Surrogate-model predictions

Compound & Symmetry & Case & Theory & Migration barrier [eV] \\
\hline
MoS2 & P63/mmc & Ga migration by the interstitial mechanism, bulk 2H, charge +3 & ML-estimated r2SCAN meta-GGA & 1.2 \\
zinc selenide (ZnSe) & - & Re hopping between interstitial positions, q=+2 & surrogate r2SCAN meta-GGA & 1.11 \\
rutile TiO₂ & No. 136 & diffusion of the Zn(Ti)-V(Ti) complex, q=-6 & ML-estimated HSE06 hybrid DFT & 1.57 \\
tetragonal ZrO₂ & No. 137 & diffusion of the Sn(Zr)-V(Zr) complex, q=-4 & surrogate r2SCAN meta-GGA & 2.96 \\
zinc-blende ZnS & No. 216 & Ge hopping between interstitial positions, q=0 & ML-r2SCAN meta-GGA & 0.72 \\